Surrogate-model predictions

| Formula | Space group | System | Method | Remark | Result |
|---|---|---|---|---|---|
| rock-salt MgO | - | P_Mg-V_O complex | estimated HSE06 | - | complex binding energy, P_Mg(+3) + v_O(+2) → P_Mg–v_O(+5) -1.79 eV |
| rhombohedral perovskite LaAlO3 | - | nearest-neighbour configuration of the Na_i defect and Ca occupying one Al site | ML-HSE06 | - | pair binding energy at total charge +1 0.23 eV |
| alpha-GaN | - | C on Ga's site next to Se on N's site | ML-estimated HSE06 | - | binding energy (positive if they attract) (C_Ga(+1) + Se_N(+1) → C_Ga–Se_N(+2)) 0.55 eV |
| alpha-quartz GeO2 | P3121 | Mn on Ge's site next to a vacancy of Ge | ML-HSE06 | - | stabilization energy of the pair in Mn_Ge(0) + v_Ge(-1) → Mn_Ge–v_Ge(-1) 2.28 eV |
| ZrO2 | P21/c | Te on the O site paired with a O vacancy carrying total charge 0, monoclinic | ML-predicted r2SCAN | - | migration barrier 2.98 eV |
| m-HfO2 | - | Al_Hf-Mn_i complex | ML-estimated HSE06 | shallow levels aren't counted | transition level above valence band (-1/-2) 4.81 eV |
| diamond | - | Be occupying one C site immediately neighbouring Se on the C sublattice | ML-HSE06 | shallow levels aren't counted | transition level above valence band (0/-1) 4.44 eV |
| Ge | - | Ru(i) with charge +2, diamond-cubic | estimated HSE06 | - | migration barrier 0.96 eV |